Estimated by a model fitted to DFT

- tetragonal TaO₂(101)/orthorhombic NiSi(001) interface: ML-estimated r2SCAN+rVV10 ideal work of separation 2.14 J m-2
- hexagonal Zr₅Al₃C(101̄0)/cubic GaAs(100) interface: ML-estimated r2SCAN+rVV10 (remark: this method failed a lab check: work of separation) ideal work of separation 2.44 J m-2
- rhombohedral Bi₃Se₄(0001)/cubic SrO(100) interface: ML-estimated r2SCAN+rVV10 (remark: this method failed a lab check: work of separation) ideal work of separation 0.32 J m-2
- rhombohedral La₄Ti₃O₁₂(101̄4)/trigonal Rb₂PtC₂(101̄0) interface: ML-estimated r2SCAN+rVV10 ideal work of separation 0.73 J m-2
- CaCu5-type ThIr₅(112̄1)/rhombohedral InF₃(0001) interface: ML-estimated r2SCAN+rVV10 (remark: this method failed a lab check: work of separation) ideal work of separation 1.68 J m-2
- perovskite CaSnO₃(010)/trigonal SrZn₂P₂(101̄1) interface: ML-estimated r2SCAN+rVV10 ideal work of separation 1.34 J m-2
- orthorhombic PtGe(001)/tetragonal BiOBr(001) interface: ML-estimated r2SCAN+rVV10 (remark: this method failed a lab check: work of separation) ideal work of separation 0.32 J m-2
- fcc Cu(100)/orthorhombic BaI₂(001) interface: ML-estimated r2SCAN+rVV10 (remark: this method failed a lab check: work of separation) ideal work of separation 0.65 J m-2
- tetragonal BiOBr(001)/X₁-La₂SiO₅(101̄) interface: ML-estimated r2SCAN+rVV10 ideal work of separation 0.3 J m-2
- fcc Ag(110)/tetragonal Ba₂SnO₄(001) interface: ML-estimated r2SCAN+rVV10 (remark: this method failed a lab check: work of separation) ideal work of separation 0.93 J m-2
- 4H SiC(0001)B/rhombohedral ScCl₃(0001) interface: ML-estimated r2SCAN+rVV10 ideal work of separation 0.33 J m-2
- cubic Mo₃Ge(111)/cubic LaPb₃(100) interface: ML-estimated r2SCAN+rVV10 ideal work of separation 2.45 J m-2
- antifluorite Na₂O(111)/fluorite-type HgF₂(111) interface: ML-estimated r2SCAN+rVV10 ideal work of separation 1.47 J m-2
- P4/mmm Sr2Nb5O9(001) on I4/mcm Ta2B(001): ML-estimated r2SCAN+rVV10 ideal work of separation 3.21 J m-2
- trigonal Ti₆O(0001)/cubic NbRuSb(110) interface: ML-estimated r2SCAN+rVV10 (remark: this method failed a lab check: work of separation) ideal work of separation 3.89 J m-2
- monoclinic Ni₅Ge₃(110)/cubic Sc₃InN(100) interface: ML-estimated r2SCAN+rVV10 ideal work of separation 3.09 J m-2
- fcc Co(111)/monoclinic HfZrO₄(001) [ferroelectric hafnia (100)] interface: ML-estimated r2SCAN+rVV10 (remark: this method failed a lab check: work of separation) ideal work of separation 1.52 J m-2
- orthorhombic Ag₂O₃(110)/rhombohedral CuRhO₂(101̄4) interface: ML-estimated r2SCAN+rVV10 ideal work of separation 2.1 J m-2
- Ce(001) on O-ended PdCoO2(0001) (delafossite structure): ML-estimated r2SCAN+rVV10 (remark: this method has passed no lab check, and failed one on pairs that react) ideal work of separation 5.43 J m-2
- Ta(110)–Ga₂O₃(112̄0) (corundum structure) interface: ML-estimated r2SCAN+rVV10 (remark: this method failed a lab check: a work of adhesion's change between two substrates) ideal work of separation 3.61 J m-2
- orthorhombic Nb₃B₄(001)/tetragonal AgInSe₂(101) interface: ML-estimated r2SCAN+rVV10 (remark: this method failed a lab check: work of separation) ideal work of separation 2.41 J m-2
- hexagonal Cd(0001)/hexagonal Tc(0001) interface: ML-estimated r2SCAN+rVV10 ideal work of separation 2.4 J m-2
- cubic BaF₂(110)/rhombohedral LaAlO₃(112̄0) interface: ML-estimated r2SCAN+rVV10 ideal work of separation 0.92 J m-2
- tetragonal W₂B(001)/orthorhombic CaZrO₃(010) interface: ML-estimated r2SCAN+rVV10 (remark: this method failed a lab check: work of separation) ideal work of separation 3.17 J m-2
- C15 YRh₂(110)/hexagonal AlN(112̄0) interface: ML-estimated r2SCAN+rVV10 (remark: this method failed a lab check: work of separation) ideal work of separation 2.33 J m-2
- Ga(010)–Ti₂N(110) (anti-rutile type) interface: ML-estimated r2SCAN+rVV10 (remark: this method has passed no lab check, and failed one on pairs that react) ideal work of separation 3.27 J m-2
- Cu(111)–LiYF₄(112) (scheelite type) interface: ML-estimated r2SCAN+rVV10 (remark: this method failed a lab check: a work of adhesion's change between two substrates) ideal work of separation 0.44 J m-2
- rhombohedral Ni₃S₂(101̄1)/orthorhombic SrHfO₃(010) interface: ML-estimated r2SCAN+rVV10 (remark: this method failed a lab check: work of separation) ideal work of separation 1.44 J m-2
- P-3m1 PtSe2(0001) on Pm-3n V3Si(100): ML-estimated r2SCAN+rVV10 ideal work of separation 2.45 J m-2
- P4/mmm PdHg(110) on F-43m CuI(111)A: ML-estimated r2SCAN+rVV10 (remark: this method failed a lab check: work of separation) ideal work of separation 0.71 J m-2
- δ-Ni₂Si(101)/cubic MgAu(110) interface: ML-estimated r2SCAN+rVV10 ideal work of separation 2.5 J m-2
- tetragonal ZrAl₃(001)/cubic Ge(111) interface: ML-estimated r2SCAN+rVV10 (remark: this method failed a lab check: work of separation) ideal work of separation 2.07 J m-2